Estimates, from a fitted model

Each compound, then its ML-estimated electron affinity [eV]
OH₅Al₂ZrBr₃, 2.93
Li2Ge3O7, 3.33
Zn₂HgSe₃, 4.38
Ce₀.₆La₀.₄O₁.₉₃₅, 2.75
H₈FeC₂S₂N₄Cl, 3.31
silicon(II) sulfide (SiS), 4.26
dicesium sodium hexacyanocobaltate (Cs₂NaCo(CN)₆) (space group P2₁/c), 1.96
ClF5, 4.01